Estimates for ideal, clean interfaces

| Crystal | Method | Remark | Result |
|---|---|---|---|
| Ru(0001) on BaO(110) (rock salt structure) | ML-r²SCAN+rVV10 | this method failed a lab check: a work of adhesion's change between two substrates | interfacial cleavage energy 1.25 J/m^2 |
| Ce(001)/Zr-terminated orthorhombic perovskite-structured SrZrO3(010) | ML-r²SCAN+rVV10 | this method failed a lab check: a work of adhesion's change between two substrates | interfacial cleavage energy 1.76 J/m^2 |
| Rh(111)/cubic perovskite-structured SrMoO3(110) | ML-r²SCAN+rVV10 | this method has passed no lab check, and failed one on pairs that react | interfacial cleavage energy 2.23 J/m^2 |
| C2/m CuAl(10-1) on Pm-3m BaMoO3(100) | ML-r²SCAN+rVV10 | - | work of separation (WoS) 1.92 J/m^2 |
| AlF3(01-12) with a CaH2(100) overlayer | ML-r²SCAN+rVV10 | - | work of separation (WoS) 1.28 J/m^2 |
| NiF2(100) with an InSb(100) overlayer | ML-r²SCAN+rVV10 | - | work of separation (WoS) 0.5 J/m^2 |
| P63/mmc VP(10-10) on Pm-3m ZrRu(110) | ML-r²SCAN+rVV10 | - | work of separation (WoS) 3.6 J/m^2 |
| MnTe(10-12) with a TmAu(111) overlayer | ML-r²SCAN+rVV10 | this method failed a lab check: work of separation | work of separation (WoS) 1.62 J/m^2 |
| InP(100) with a Cu2CdGeTe4(001) overlayer | ML-r²SCAN+rVV10 | - | work of separation (WoS) 1.12 J/m^2 |
| KI(100) with a LaCd(100) overlayer | ML-r²SCAN+rVV10 | this method failed a lab check: work of separation | work of separation (WoS) 0.37 J/m^2 |
| Pm-3m NiAl(110) on C2/m Ti8Se3(20-1) | ML-r²SCAN+rVV10 | - | work of separation (WoS) 3.42 J/m^2 |
| Sr(001)/scheelite-structured BaWO4(001) | ML-r²SCAN+rVV10 | this method failed a lab check: a work of adhesion's change between two substrates | interfacial cleavage energy 0.79 J/m^2 |
| NaBr(100) with a PdCoO2(0001) overlayer | ML-r²SCAN+rVV10 | this method failed a lab check: work of separation | work of separation (WoS) 1.13 J/m^2 |
| Li2Te(111) with a GaS(0001) overlayer | ML-r²SCAN+rVV10 | - | work of separation (WoS) 0.24 J/m^2 |
| Nb3Au(100) with a LaNi2(100) overlayer | ML-r²SCAN+rVV10 | - | work of separation (WoS) 3.89 J/m^2 |
| MgCl2(0001) with a Co2MnGe(111) overlayer | ML-r²SCAN+rVV10 | this method failed a lab check: work of separation | work of separation (WoS) 0.35 J/m^2 |